{"compound": "Fd-3m LaMg2 (110)/P6_3/mmc SrIn2P2 (0001)", "method": "ML-r2SCAN+rVV10", "remark": "this method failed a lab check", "work of separation [J/m²]": 2.2}
{"compound": "RbBSe2", "space_group": "I-42d", "system": "(110) surface", "method": "ML-r2SCAN meta-GGA", "ionization energy [eV]": 4.5}
{"compound": "Ti2RuRh9", "space_group": "No. 123", "system": "(111) surface plane", "method": "ML-r2SCAN meta-GGA", "work function [eV]": 4.6}
{"compound": "Zr4Ag3Au", "space_group": "No. 99", "method": "ML-r2SCAN, quasi-harmonic to first order", "mean linear thermal expansion at 300 K by r2SCAN [10⁻⁶/K]": 11}
{"compound": "NiBi18Pd5Rh7", "space_group": "No. 2", "system": "(131) surface plane", "method": "ML-RPBE", "adsorption energy of H by RPBE [eV]": 0.1}
{"compound": "Fm-3m PbF2 (110)/P-43m Cu3NbSe4 (110)", "method": "ML-r2SCAN+rVV10", "remark": "this method failed a lab check", "work of separation [J/m²]": 0.6}
{"compound": "La4SiBiS2", "space_group": "P2/m", "method": "ML-r2SCAN+rVV10", "estimated band gap [eV]": 0.0}
{"compound": "Sc7NiBi3Se4", "space_group": "No. 99", "system": "(111) surface plane", "method": "ML-RPBE", "adsorption energy of H by RPBE [eV]": -0.4}
{"compound": "HgSi2O4", "space_group": "F-43m", "system": "(100) surface", "method": "ML-r2SCAN meta-GGA", "surface energy [J/m²]": 1.1}
{"compound": "Rb2Sr2Be3F12", "space_group": "P213", "method": "ML-DD-RSH-CAM with spin-orbit coupling", "estimated band gap [eV]": 11.3}
{"compound": "La2YRhO6", "space_group": "No. 14", "method": "ML-evGW0", "estimated band gap [eV]": 3.9}
{"compound": "CsSrPS4", "space_group": "No. 62", "method": "ML-r2SCAN+rVV10", "hole mass [m_e]": 1.4}